About these data: all values are estimated by a machine-learned model of the named method and are neither calculated nor measured. Some random noise has been added.

Evaluating the complex binding energy (sum of the two neutral formation energies minus that of the neutral pair) for a pair of adjacent defects in monolayer WSe2 comprising Si on the Se sublattice and one vanadium atom adsorbed on the sheet with surrogate HSE06 gives about 1.6 eV.
For the pair binding energy (neutral charge states, negative if unbound) of interstitial S adjacent to the Si-on-O substitution in bixbyite Y2O3, surrogate HSE06 yields 3.1 eV.
What does surrogate HSE06 give for the neutral-state binding energy of rhombohedral LaAlO3 with the Ag interstitial sitting right next to one Cl atom in an interstitial position? about 4.7 eV.
For Cd occupying one Al site paired with vanadium on the Al sublattice at nearest-neighbour distance in AlN, the surrogate HSE06 pair binding energy (neutral charge states, negative if unbound) is about 4.9 eV.
For the neutral-state binding energy for zinc-blende GaAs containing Cr substituting for Ga and N at an interstitial site as nearest neighbours, the surrogate HSE06 value is about 2.3 eV.
With exchange and correlation described by surrogate HSE06, the pair binding energy for the nearest-neighbour pair of F at a site normally held by N and one Co atom in an interstitial position in BN (P63/mmc) (remark: all defects neutral) is 4.21 eV.
This section concerns Hf0.5Zr0.5O2 in hafnia's polar orthorhombic form, with Hf and Zr in alternate (001) planes with the Mn-on-Zr substitution sitting right next to the Zr monovacancy, whose neutral-state binding energy in surrogate HSE06 is 1.6 eV.
The table lists the surrogate HSE06 neutral-state binding energy for the S-on-O substitution directly beside interstitial vanadium in α-Al2O3 as 0.0 eV.
Note that the surrogate HSE06 pair binding energy (energy of the isolated neutral defects minus that of the neutral pair) for the 1NN complex of the F_Sb substitutional defect with an empty Ga lattice site in zinc-blende GaSb is 1.6 eV.
The surrogate HSE06 pair binding strength (energy by which the neutral pair lies below its separate neutral constituents) for one S atom in an interstitial position and a single C interstitial in adjacent positions in the cubic BN lattice is about 4.93 eV.
Estimated binding energy (neutral pair relative to its separate neutral parts, positive if bound) for Sb occupying one N site and Li at a site normally held by B on neighbouring sites in cubic BN (surrogate HSE06): 5.08 eV.
Evaluating the neutral complex binding energy for the 1NN complex of substitutional Be on the Ce site with Sr occupying one Ce site in CeO2 with surrogate HSE06 gives 0.3 eV.
System: the Fe_i defect and Ag at an interstitial site in adjacent positions in the Y2O3 lattice; functional: surrogate HSE06; binding energy (energy released when two neutral defects form a neutral pair): 0.6 eV.
We consider the P_C substitutional defect and Sc on a host lattice site in adjacent positions in the diamond lattice (remark: all defects neutral), for which the surrogate HSE06 pairwise binding energy is 3.6 eV.
The surrogate HSE06 prediction for the binding energy (neutral pair relative to its separate neutral parts, positive if bound) of an extra Pt atom between lattice sites and interstitial Hf side by side in GaP (F-43m) is 1.3 eV.
In the case of Be substituting for Cu and the P_O substitutional defect on neighbouring sites in cuprite Cu2O, the neutral-pair binding energy (positive when the pair is more stable than its separate neutral parts) from surrogate HSE06 is about 1.0 eV.
